Machine-learning estimates, not calculations

formula; case; functional; fixed-charge binding energy (q = -1) [eV]
corundum (Al2O3); first-neighbour pair formed by a single C atom replacing O and the Be-on-Al substitution; ML-predicted HSE06; 0.27